Estimates from a network trained on simulations for real and hypothetical materials (not first-principles results):

compound, theory, remark, static dielectric constant
amorphous Si80Li20 oxide, ML-r2SCAN meta-GGA, a learned potential made the glass, 4.72
Ge17Si27Se56 glass (at.%), ML-r2SCAN meta-GGA, a learned potential made the glass, 9.5
amorphous Sb69Ga21Si10 oxide, ML-r2SCAN meta-GGA, a learned potential made the glass, 12.6
amorphous Zr70Mg15Hf15 oxide, ML-r2SCAN meta-GGA, a learned potential made the glass, 22.1
amorphous Sb18Ge23Se59, ML-r2SCAN meta-GGA, a learned potential made the glass, 16.9
La0.51Ta0.29Al0.2O0.84N0.633 glass, ML-r2SCAN meta-GGA, a learned potential made the glass, 22.4
amorphous Y77N23 oxide, ML-r2SCAN meta-GGA, a learned potential made the glass, 18.1
amorphous S27Ge5Se68, ML-r2SCAN meta-GGA, a learned potential made the glass, 6.76
amorphous Ge21Ga25Sn21Se33, ML-r2SCAN meta-GGA, a learned potential made the glass, 23.3
(SiO2)0.895(B2O3)0.061(Al2O3)0.044 glass, ML-r2SCAN meta-GGA, a learned potential made the glass, 3.86
(GeO2)0.611(SnO2)0.278(In2O3)0.111 glass, ML-r2SCAN meta-GGA, a learned potential made the glass, 10.9
(ZrO2)0.824(Bi2O3)0.176 glass, ML-r2SCAN meta-GGA, a learned potential made the glass, 25.5
amorphous Ga66Mo21Sn13 oxide, ML-r2SCAN meta-GGA, a learned potential made the glass, 12.0
amorphous Si55Al36Hf9 oxide, ML-r2SCAN meta-GGA, a learned potential made the glass, 5.89
(Al2O3)0.258(TiO2)0.516(HfO2)0.226 glass, ML-r2SCAN meta-GGA, a learned potential made the glass, 17.6
amorphous Zn42W35In14Sn9 oxide, ML-r2SCAN meta-GGA, a learned potential made the glass, 13.1
(HfO2)0.44(TiO2)0.31(ZrO2)0.25 glass, ML-r2SCAN meta-GGA, a learned potential made the glass, 22.9
(GeO2)0.773(Ta2O5)0.227 glass, ML-r2SCAN meta-GGA, a learned potential made the glass, 9.8
(Al2O3)0.591(Bi2O3)0.148(SiO2)0.261 glass, ML-r2SCAN meta-GGA, a learned potential made the glass, 10.2
Hf0.95Te0.05O0.24N1.173 glass, ML-r2SCAN meta-GGA, a learned potential made the glass, 26.4
amorphous Sn70Zr25Fe5 oxide, ML-r2SCAN meta-GGA, a learned potential made the glass, 16.1
Si0.68B0.19Zr0.13O0.818N0.725 glass, ML-r2SCAN meta-GGA, a learned potential made the glass, 7.39
Ge15As14Te4Se67 glass (at.%), ML-r2SCAN meta-GGA, a learned potential made the glass, 9.3
(Al2O3)0.444(SnO2)0.496(La2O3)0.06 glass, ML-r2SCAN meta-GGA, a learned potential made the glass, 12.2
(Al2O3)0.923(SrO)0.077 glass, ML-r2SCAN meta-GGA, a learned potential made the glass, 8.7
amorphous Al60Si40 oxynitride with 43% N, ML-r2SCAN meta-GGA, a learned potential made the glass, 8.4
amorphous Te81Hf19 oxide, ML-r2SCAN meta-GGA, a learned potential made the glass, 19.4
(Y2O3)0.835(TiO2)0.165 glass, ML-r2SCAN meta-GGA, a learned potential made the glass, 19.0
Ge25As6S69 glass (at.%), ML-r2SCAN meta-GGA, a learned potential made the glass, 5.93
amorphous Zr87Al13 oxide, ML-r2SCAN meta-GGA, a learned potential made the glass, 22.2
(ZrO2)0.442(SnO2)0.395(In2O3)0.163 glass, ML-r2SCAN meta-GGA, a learned potential made the glass, 17.8
(Sc2O3)0.74(Al2O3)0.26 glass, ML-r2SCAN meta-GGA, a learned potential made the glass, 17.1